Predictions of a model fitted to DFT (not calculations):

AcCuBi2 (P4/nmm), (001) surface
functional: ML-RPBE
hydrogen adsorption energy calculated with the RPBE functional: -0.02 eV

orthorhombic Pt2W(013) (Immm, No. 71)
functional: ML-RPBE
*NH3 adsorption energy ΔE from RPBE: -0.86 eV

cubic BiInNi(111) (F-43m, No. 216)
functional: ML-RPBE
sulfur adsorption energy calculated with the RPBE functional: -0.39 eV

CuSe3Si4 (P21/m), (201) surface
functional: ML-RPBE
hydrogen adsorption energy calculated with the RPBE functional: -0.44 eV

rhombohedral WTa8N9(01-18) (R3m, No. 160)
functional: ML-RPBE
sulfur adsorption energy calculated with the RPBE functional: -2.63 eV

hexagonal Hg3Th(10-11) (P6_3/mmc, No. 194)
functional: ML-RPBE
hydrogen adsorption energy calculated with the RPBE functional: 0.04 eV

URhBi (Pnma), (101) surface
functional: an ML model of the study of adsorption in HSE06+D4 (starting from r2SCAN's structures)
E_ads(H) from HSE06+D4: -0.58 eV

hexagonal GaRhV(0001) (P-62m, No. 189)
functional: ML-r2SCAN meta-GGA
O adsorption energy (r2SCAN): -1.76 eV

tetragonal PrNaS2(100) (I4_1/amd, No. 141)
functional: ML-r2SCAN meta-GGA
CO adsorption energy (r2SCAN): -0.42 eV

tetragonal Au6NiMg(001) (I4/mmm, No. 139)
functional: ML-RPBE
*OH adsorption energy ΔE from RPBE: 1.14 eV

PuNi2Sb2 (I4/mmm), (103) surface
functional: ML-r2SCAN meta-GGA
NH3 adsorption energy (r2SCAN): -0.89 eV

Ac5GaTe4 (I4/m), (110) surface
functional: ML-RPBE
nitrogen adsorption energy calculated with the RPBE functional: -0.86 eV